Properties predicted by machine learning for real and hypothetical materials:

* Au(Ga) alloy at 750 K: ML-r2SCAN free energy of segregation to grain boundaries -0.29 eV
* Pt(Os) alloy at 750 K: ML-r2SCAN free energy of segregation to grain boundaries 0.02 eV
* Mg in Ru at 500 K: ML-r2SCAN free energy of segregation to grain boundaries -0.59 eV
* Ti(Hf) alloy at 450 K: ML-r2SCAN free energy of segregation to grain boundaries -0.15 eV
* Co(Te) alloy at 750 K: ML-r2SCAN free energy of segregation to grain boundaries -0.84 eV
* Cu(S) alloy at 600 K: ML-r2SCAN free energy of segregation to grain boundaries -0.98 eV
* Cu(Ti) alloy at 750 K: ML-r2SCAN free energy of segregation to grain boundaries -0.43 eV
* Ir(Y) alloy at 550 K: ML-r2SCAN free energy of segregation to grain boundaries -1.48 eV
* Ni(Mg) alloy at 500 K: ML-r2SCAN free energy of segregation to grain boundaries -0.58 eV
* Cu(Ca) alloy at 650 K: ML-r2SCAN free energy of segregation to grain boundaries -1.36 eV
* Pt(Tc) alloy at 450 K: ML-r2SCAN free energy of segregation to grain boundaries 0.00 eV
* Rh(Ca) alloy at 700 K: ML-r2SCAN free energy of segregation to grain boundaries -1.20 eV
* Ta(S) alloy at 800 K: ML-r2SCAN free energy of segregation to grain boundaries -2.30 eV
* Pd(Ti) alloy at 500 K: ML-r2SCAN free energy of segregation to grain boundaries -0.03 eV
* Co in hcp Co at 800 K: ML-r2SCAN free energy of segregation to grain boundaries -0.10 eV
* Ni(Ru) alloy at 550 K: ML-r2SCAN free energy of segregation to grain boundaries -0.23 eV
* Ta(I) alloy at 600 K: ML-r2SCAN free energy of segregation to grain boundaries -1.24 eV
* Rh(O) alloy at 550 K: ML-r2SCAN free energy of segregation to grain boundaries -1.19 eV
* Al(S) alloy at 700 K: ML-r2SCAN free energy of segregation to grain boundaries -1.04 eV
* Ni(Os) alloy at 450 K: ML-r2SCAN free energy of segregation to grain boundaries -0.16 eV
* Ni(N) alloy at 600 K: ML-r2SCAN free energy of segregation to grain boundaries -0.85 eV
* W(Zn) alloy at 450 K: ML-r2SCAN free energy of segregation to grain boundaries -0.93 eV
* Al(Ca) alloy at 500 K: ML-r2SCAN free energy of segregation to grain boundaries -1.11 eV
* Al(O) alloy at 650 K: ML-r2SCAN free energy of segregation to grain boundaries -0.31 eV